| Crystal | Symmetry | Theory | Result |
|---|---|---|---|
| Mg2CdAs2 | P-4m2 | ML-HSE06 | ε_inf 9.8 |
| Ag2GaBO4 | P3 | ML-HSE06 | ε_inf 4.01 |
| TbInSeS | P-6m2 | ML-HSE06 | ε_inf 7.99 |
| Ba8Mn7GeO24 | Pm | ML-HSE06, on the structure from r²SCAN+U | ε_inf 4.47 |
| BaLa2O4 | P4_2nm | ML-HSE06 | ε_inf 3.77 |
| Cu2P7 | C2/m | ML-r2SCAN | ε_inf 12.9 |
| BaSrAg2Se2F2 | P4mm | ML-r2SCAN | ε_inf 5.17 |
| Ca6V3Hg4O12F11 | P6_3/m | ML-HSE06 | ε_inf 3.28 |
| C6H14N8O4S2 | C2/c | ML-HSE06 | ε_inf 2.82 |
| Y2MoO3(GeO3)3 | P4222 | ML-r2SCAN | ε_inf 3.58 |
| Li7AsN4 | P-43m | ML-r2SCAN | r2SCAN electronic dielectric constant 4.34 |
| Cd8Te6SeS | R-3 | ML-r²SCAN and r²SCAN+rVV10 | ε_inf 7.51 |
| Lu2TiO5 | Cmc2_1 | ML-r2SCAN | r2SCAN electronic dielectric constant 4.10 |
| Li2Ca2YbSn2Te6 | R-3m | ML-r2SCAN | r2SCAN electronic dielectric constant 10.2 |
| Mg4Ga3Al5O16 | R32 | ML-HSE06 | ε_inf 3.05 |
| CaYO2F | R3m | ML-r²SCAN and r²SCAN+rVV10 | ε_inf 3.10 |
| Ni3Hg3W2O12 | Cc | ML-HSE06 | ε_inf 5.12 |
| BiVSiO6 | P-1 | ML-HSE06, on the structure from r²SCAN | high-frequency dielectric constant (HSE06) 4.34 |
| Cd6PdO8 | P-3 | ML-HSE06 | ε_inf 5.41 |
| Ca2Ba3Se5 | I-4m2 | ML-r2SCAN | r2SCAN electronic dielectric constant 4.95 |
| Gd2MgO4 | Pnma | ML-r2SCAN | ε_inf 3.72 |
| Cs6TlCu6Sn3AuS13 | P-1 | ML-r2SCAN | r2SCAN electronic dielectric constant 4.96 |
| K4P2S6 | P2_1/c | ML-r2SCAN | ε_inf 3.39 |
| Sr2Ca2BiSbSe | I4mm | ML-r²SCAN and r²SCAN+rVV10 | ε_inf 8.7 |
| LaBiOS2 | P2_1/m | ML-r²SCAN+U and HSE06 | ε_inf 7.79 |
| MnSO3 | P21/m | ML-r2SCAN | r2SCAN electronic dielectric constant 3.26 |
| Ca2Ag3F7 | Cmc2_1 | ML-HSE06 | ε_inf 2.52 |
| NaScSi2O6 pyroxene | - | ML-HSE06 | ε_inf 2.81 |
| NaH2PO4 | P2_1/c | ML-r2SCAN | ε_inf 2.24 |
| NaCa2MoF8 | Cmmm | ML-HSE06 | ε_inf 2.05 |
| MgZnOSe | P63mc | ML-r²SCAN and r²SCAN+rVV10 | ε_inf 4.76 |
| Na3AlS3 | C2/c | ML-HSE06 | ε_inf 3.39 |